Estimates, from a fitted model

HMgGe3 is characterized by a room-temperature ML-estimated θ_D of 302 K. Nb4Ag2PS5 is characterized by a room-temperature ML-estimated bulk modulus K of 122 GPa. La3Al5O12 is characterized by a room-temperature ML-estimated T_m of 1917 kelvins. K3W2Br9Cl3 is characterized by a room-temperature ML-estimated highest phonon frequency ω_max of 280 cm⁻¹. CsLaSr2Ti4O12 [No. 140] is characterized by a room-temperature ML-estimated a-axis lattice constant of 4.34 ångströms. Cu2Si0.4Ge0.6S3 is characterized by a room-temperature ML-estimated band gap of 2.09 electron volts. CsPb0.2Sn0.8I3 is characterized by a room-temperature ML-estimated band gap of 1.15 electron volts. LiPrSe2O8 (No. 14) is characterized by a room-temperature ML-estimated average atomic volume of 13.7 Å³. Li2HgSe2 is characterized by a room-temperature ML-estimated T_m of 985 kelvins. Sr2Li2Ca2Si2Sb6 is characterized by a room-temperature ML-estimated work function of 4.57 electronvolts. Se0.97S0.03 is characterized by a room-temperature ML-estimated thermal conductivity of 1.70 W m⁻¹ K⁻¹. NbSe1.6O0.4 [P63/mmc] is characterized by a room-temperature ML-estimated a-axis lattice constant of 3.70 ångströms. HfSe1.1S0.9 is characterized by a room-temperature ML-estimated band gap of 1.52 electron volts. Rb1.56Ni0.34Ti7.66O16 is characterized by a room-temperature ML-estimated band gap of 3.11 electron volts. VGeTe is characterized by a room-temperature ML-estimated average atomic volume of 19.7 Å³. ScAg3As2O8 is characterized by a room-temperature ML-estimated index n of 1.90.